{"formula": "amorphous Sr50Ge41Ti9 oxide", "xc": "ML-r2SCAN+rVV10", "remark": "a learned potential made the glass", "Young modulus [GPa]": 61}
{"formula": "Na2AuAsS4", "sg": "I-4", "xc": "ML-r²SCAN", "estimated band gap [eV]": 1.50}
{"formula": "Ti(SO4)2", "sg": "#58", "xc": "ML-HSE06 with spin-orbit coupling where it matters, over all directions", "electron effective mass m* [m_0]": 1.77}
{"formula": "monolayer WSSe (S side down) on Sn(100)", "xc": "ML-r2SCAN+rVV10 with HSE06 band edges", "remark": "this method failed a lab check", "n-SBH [eV]": 0.49}
{"formula": "amorphous Si18Te42S40", "xc": "ML-r²SCAN", "remark": "a learned potential made the glass", "dielectric constant κ (static)": 13.2}
{"formula": "LiMgPtAl(110) slab", "sg": "#216", "xc": "ML-PBEsol", "electron work function [eV]": 3.99}
{"formula": "La3Te(011) slab", "sg": "#63", "xc": "ML-r2SCAN+rVV10", "electron work function [eV]": 2.99}
{"formula": "Ca(111) on SrO(110)", "xc": "ML-r2SCAN+rVV10 with HSE06 band edges", "n-SBH [eV]": 0.56}
{"formula": "KPrP2S7", "sg": "P21/c", "xc": "ML-HSE06", "remark": "4f levels left out", "estimated band gap [eV]": 3.55}
{"formula": "GaAs1−xSbx (x = 0.4375)–InxAl1−xSb (x = 0.375) heterointerface, (110) orientation, at the in-plane lattice constant of In0.5625Al0.4375As", "xc": "ML-HSE06 with spin–orbit coupling", "remark": "this method failed a lab check", "barrier height for holes going from the first layer to the second layer [eV]": -0.38}
{"formula": "Sb(0001) on PbO(001)", "xc": "ML-r2SCAN+rVV10 with HSE06 band edges", "n-SBH [eV]": 1.26}
{"formula": "K2SrO2", "sg": "#14", "xc": "ML-r2SCAN+rVV10", "enthalpy of formation [eV per atom]": -1.87}